Machine-learning estimates, not calculations

When cubic Ca₃SnO(100) covered by face-centered cubic Rh(111) is calculated with surrogate r2SCAN+rVV10 (remark: this method failed a lab check: work of separation), the W_sep is 1.5 J/m^2.
We ran surrogate r2SCAN+rVV10 on orthorhombic NiSi(111) covered by delafossite PtCoO₂(0001) and found that its W_sep is 5.78 J/m^2.
When tetragonal AgYTe₂(100) covered by cubic BP(100) is calculated with surrogate r2SCAN+rVV10, the W_sep is 1.46 J/m^2.
When cubic NiMnSb(111) covered by cubic HoTl(110) is calculated with surrogate r2SCAN+rVV10, the W_sep is 2.45 J/m^2.
We ran surrogate r2SCAN+rVV10 on ilmenite-type CaSnO₃(0001) covered by B2 LiTl(111) (remark: this method failed a lab check: work of separation) and found that its W_sep is 1.22 J/m^2.
We ran surrogate r2SCAN+rVV10 on orthorhombic BiInO₃(100) covered by hexagonal NbB₂(112̄0) (remark: this method failed a lab check: work of separation) and found that its W_sep is 2.27 J/m^2.
When cubic Mo₃Ga(100) covered by bcc Cr(111) is calculated with surrogate r2SCAN+rVV10, the W_sep is 4.68 J/m^2.
We ran surrogate r2SCAN+rVV10 on tetragonal Ba₃SiO₅(110) covered by orthorhombic FeP₂(010) and found that its W_sep is 1.25 J/m^2.
When ε-GaSe(0001) covered by hexagonal ScAl₃C₃(0001) is calculated with surrogate r2SCAN+rVV10, the W_sep is 0.88 J/m^2.
When cubic SrZrO₃(100) covered by tetragonal Co₂B(211) is calculated with surrogate r2SCAN+rVV10 (remark: this method failed a lab check: work of separation), the W_sep is 1.3 J/m^2.
When a film of La(001) on B-terminated NbB₂(0001) is calculated with surrogate r2SCAN+rVV10 (remark: this method has passed no lab check, and failed one on pairs that react), the W_sep is 3.96 J/m^2.
When Pt3Sn(111) on VC(001) (rock salt structure) is calculated with surrogate r2SCAN+rVV10 (remark: this method has passed no lab check, and failed one on pairs that react), the W_sep is 2.11 J/m^2.